Read every value below as a machine-learned estimate of what the stated method would give, not as a calculation or measurement. Some random noise has been added.

Next is one Li atom in an interstitial position at the Lu3Si5/Ge(110) interface (remark: an idealized interface), where surrogate r2SCAN puts the dopant segregation energy (best interface site relative to the semiconductor interior, negative if the interface is preferred) at about -0.6 eV.
Within the surrogate HSE06 approximation, the pair binding energy (neutral charge states, negative if unbound) for one Li atom in an interstitial position and Hf substituting for In side by side in InGaZnO4 (P2/m) takes the value about 0.34 eV.
Checked the surrogate HSE06 pair binding energy (energy of the isolated neutral defects minus that of the neutral pair) for the nearest-neighbour pair of C at an interstitial site and one Hf atom in an interstitial position in bulk 2H-WSe2 and got about 2.4 eV.
Surrogate r2SCAN+rVV10 | Re(0001)/WO3(010) (monoclinic tungsten trioxide structure) with F at 4.5 atoms per nm² between film and substrate (remark: this method failed a lab check: a work of adhesion's change between two substrates) | work of separation (relaxed separated slabs minus the joined interface, per unit area, with the impurity on its preferred side) | 1.2 J/m2
In surrogate r2SCAN+rVV10, the interfacial work of separation associated with fluorite-type NiSi2(110) covered first with 10.8 atoms of C per square nanometre and then with Ga(010) (remark: this method has passed no lab check, and failed one on pairs that react) is 1.3 J/m².
